Estimates, from a fitted model

# ML-estimated band-gap energy [electron-volts]
Al0.58Ga0.42N = 4.71
LiPrHf4CO12 = 5.40
As2Pd4Br3 = 1.55
LiS2 = 2.41
Bi1.96As0.04Se3 = 0.40
AlGaSe8Zn5 = 2.64
Y0.6Ho0.4VS4 = 1.53
Zn3K2Ge2S8 = 3.23